Rough figures, taken from calculations and perturbed at random.

Evaluating the energy difference, bulk interstitial in GaN minus principal interface site for F as an interstitial at the interface of Al0.25Ga0.75N on GaN(0001) (2.85×10¹⁴ per cm²) with approximate HSE06 hybrid DFT gives about 0.09 eV.
When Pb in place of Ge or Si at the interface of Si0.5Ge0.5 on Si(110) (0.6×10¹⁴ per cm²) (remark: the alloy is an ordered stand-in) is treated with approximate r2SCAN meta-GGA, the E(solute at interface) − E(solute in bulk Si0.5Ge0.5) is -0.06 eV.
Method: approximate PBE0; property: (-2/-1) thermodynamic transition level above the valence band edge; structure: a substitutional Ti impurity at the Hf site neighboring a F interstitial in monoclinic HfO2 (remark: Ti_Hf–F_i can rearrange into a lower defect); value: about 4.3 eV.
The complex binding energy (neutral defects, positive = bound) obtained with approximate HSE06 hybrid DFT for a substitutional Cd impurity at the Ga site neighboring a substitutional Sn impurity at the Ga site in wurtzite GaN (No. 186) is about 3.51 eV.
When the Cd-on-Ga or Cd-on-In substitutional defect at the interface of In0.5Ga0.5P on (001) GaAs (1.56 x 10^14 cm^-2) is treated with approximate HSE06 hybrid DFT, the E(solute at interface) − E(solute in bulk GaAs) is -0.06 eV.
This section concerns Ga on Hf's site next to Y on Zr's site in HfZrO4 (Pc, an ordered alloy), whose complex binding energy (neutral defects, positive = bound) in approximate HSE06 hybrid DFT is about 1.2 eV.
The diffusion activation energy Q that approximate r2SCAN meta-GGA assigns to vacancy-assisted diffusion of substitutional Ru on Ta sites in bcc Ta (No. 229) is about 5.3 eV.
For a system consisting of a vacancy of Al next to a vacancy of O in rhombohedral LaAlO3 (R-3c), the approximate HSE06 hybrid DFT complex binding energy (neutral defects, positive = bound) is about 7.1 eV.
With approximate HSE06 hybrid DFT, the (+1/+2) thermodynamic transition level above the valence band edge for a substitutional F impurity at the O site neighboring a substitutional Ti impurity at the Hf site in o-HfO2 (No. 29) is about -0.31 eV.
What does approximate HSE06 hybrid DFT give for the complex binding energy (Fermi level at the valence band maximum, positive = bound) of a substitutional C impurity at the N site neighboring a Ga vacancy in wurtzite GaN (remark: C_N–v_Ga(+4) can rearrange into a lower defect; C_N–v_Ga can rearrange into a lower defect; the host may rearrange around C_N(+3))? about 5.8 eV.
If you need the complex binding energy ((Cl(S)–V(Mo)) (q = -1) from Cl(S) (q = +1) + V(Mo) (q = -2), positive = bound) for a substitutional Cl impurity at the S site neighboring a Mo vacancy in 2H-MoS2 (No. 194), approximate HSE06 hybrid DFT gives 1.94 eV.
If approximate r2SCAN+rVV10 is used for monolayer MoSSe (S side down) on Ti(10-10) (remark: the sheet didn't stay whole), the resulting rigid work of separation is about 3.2 J/m².
For reference, the approximate r2SCAN meta-GGA energy difference ΔE (Ge site in the bulk-like region of Si0.75Ge0.25 minus main interfacial site) for the Si0.75Ge0.25/Si(110) heterojunction with Ga on an interfacial Ge or Si site (1.19 x 10^14 cm^-2) (remark: the alloy is an ordered stand-in) is about -0.01 eV.
Estimated impurity-vacancy binding energy (positive for attraction) for vacancy-assisted diffusion of substitutional Pt on Rh sites in fcc Rh (No. 225) (approximate r2SCAN meta-GGA): 0.11 eV.
Within the approximate HSE06 hybrid DFT approximation, the complex binding energy (Fermi level at the conduction band minimum, positive = bound) for N on O's site next to Si on In's site in bixbyite In2O3 (Ia-3) takes the value 0.67 eV.
The upper bound for the barrier height of long-range 3-D migration for interstitial Ge (Ge(i)) diffusion in corundum Al2O3 (No. 167, q=0), according to approximate r2SCAN meta-GGA, is 2.20 eV.
For Si_Ge at the GaAs/Ge(110) heterointerface (1.46 x 10^14 cm^-2), approximate r2SCAN meta-GGA gives the E_seg (from bulk Ge) as about 0.0 eV.
If you need the metastable (-3/-2) thermodynamic transition level above the valence band edge for Ge on La's site next to a vacancy of La in hexagonal La2O3 (P-3m1) (remark: Ge_La–v_La can rearrange into a lower defect), approximate r2SCAN meta-GGA gives 3.65 eV.
